Q: What does ML-RPBE give for a (11-1)-oriented P4 Sc1 surface in No. 14?
A: The hydrogen adsorption energy calculated with the RPBE functional is 0.07 eV.